Properties predicted by machine learning (not simulated directly)

[ML-r2SCAN+rVV10] Er₂CS in P6₃/mmc, #194 (remark: 4f levels left out): predicted band gap = 0.09 eV